Estimated by a model fitted to DFT

monoclinic HfO2 (P21/c), extra, interstitial cobalt atom beside scandium replacing a hafnium atom
functional: surrogate HSE06
remark: shallow levels aren't counted
(+2/+1) level measured from the valence band maximum: 1.65 eV